Estimated by a model fitted to DFT

- In(101) deposited on BaO(110) (rock salt type): ML-estimated r2SCAN+rVV10 (remark: this method failed a lab check: a work of adhesion's change between two substrates) work of separation 1.05 J/m²
- cubic SnTe(100) on top of cubic Cs2SnCl6(100): ML-estimated r2SCAN+rVV10 work of separation 0.17 J/m²
- R-3m B6P(0001) on P63mc AlN(10-10): ML-estimated r2SCAN+rVV10 work of separation 3.57 J/m²
- WC-type ZrTe(10-10) on top of cubic SrTiO3(100): ML-estimated r2SCAN+rVV10 (remark: this method failed a lab check: work of separation) work of separation 0.51 J/m²
- tetragonal Ba2CaWO6(001) on top of rhombohedral KPrS2(10-14): ML-estimated r2SCAN+rVV10 work of separation 1.12 J/m²
- P63/mmc NiAs(10-10) on P63/mmc Mg(10-11): ML-estimated r2SCAN+rVV10 work of separation 2 J/m²
- α-Mg3Sb2(10-11) on top of cubic BP(110): ML-estimated r2SCAN+rVV10 work of separation 0.68 J/m²
- Al(001) deposited on LaScO3(010) (orthorhombic perovskite type): ML-estimated r2SCAN+rVV10 (remark: this method failed a lab check: a work of adhesion's change between two substrates) work of separation 1.65 J/m²